Machine-learning estimates, not calculations

Calculations on the Zr-on-Si substitution next to the Se_O substitutional defect in alpha-quartz SiO2 (space group P3221) with estimated HSE06 (remark: shallow levels aren't counted) yield a -1/-2 transition level relative to the CBM (downward) of 0.51 eV.